Learned estimates of DFT results for possibly hypothetical materials

[ML-DFT (r2SCAN)] Nd3Au2In3 in P-62m, (10-10) surface: E_ads(O) from r2SCAN = -2.45 eV
[ML-RPBE] tin(II) thiocyanate in P-1, (100) surface plane: Ead of S using RPBE = 1.00 eV
[ML-DFT (r2SCAN)] Cu1 Na1 Te2 in P2_1, (010) surface plane: E_ads(H) from r2SCAN = 0.52 eV
[ML-DFT (r2SCAN)] Ag3 As1 Mg1 Re1 Zr2 in Fm-3m, (110) surface plane: E_ads(H) from r2SCAN = -0.95 eV
[ML-RPBE] C3 N1 Zr4 in R-3m, (10-17) surface plane: OH adsorption energy (RPBE) = -0.75 eV
[ML-DFT (r2SCAN)] Ru3 Tc1 in P6_3/mmc, (0001) surface plane: *NH3 adsorption energy ΔE from r2SCAN = -1.06 eV
[an ML model of the study of adsorption in HSE06 (starting from r²SCAN's structures)] Cr4 Si7 Ti4 in I4/mmm, (100) surface plane: Ead of H using HSE06 = -1.18 eV
[ML-RPBE] Al1 In2 in Pnma, (210) surface plane: Ead of C using RPBE = 3.41 eV